Machine-learning estimates, not calculations

| crystal | method | remark | result |
|---|---|---|---|
| Cr(110) on Sn-ended SrSnO3(010) (orthorhombic perovskite structure) | ML-predicted r2SCAN+rVV10 | this method failed a lab check: a work of adhesion's change between two substrates | separation work 3.1 J/m² |
| I4/m Nb5Te4(100) on Fm-3m Cu(110) | ML-predicted r2SCAN+rVV10 | - | ideal work of separation (W_sep) 0.82 J/m² |
| V-terminated SrVO3 (001)–Nb (110) interface | ML-predicted r2SCAN+rVV10 | this method has passed no lab check, and failed one on pairs that react | separation work 3.48 J/m² |
| Fd-3m La2Hf2O7(110) on Fm-3m CaF2(110) | ML-predicted r2SCAN+rVV10 | - | ideal work of separation (W_sep) 1.07 J/m² |
| monoclinic BaBiO3 (10-1) on top of cubic SnF3 (110) | ML-predicted r2SCAN+rVV10 | - | ideal work of separation (W_sep) 1.57 J/m² |
| ZnF2 (110)–Mg (0001) interface | ML-predicted r2SCAN+rVV10 | this method failed a lab check: a work of adhesion's change between two substrates | separation work 1.19 J/m² |
| orthorhombic VB (010) on top of hexagonal VB2 (10-12) | ML-predicted r2SCAN+rVV10 | - | ideal work of separation (W_sep) 6.22 J/m² |
| hexagonal Zr5Si3 (10-10) on top of tetragonal CuGaSe2 (110) | ML-predicted r2SCAN+rVV10 | this method failed a lab check: work of separation | ideal work of separation (W_sep) 2.52 J/m² |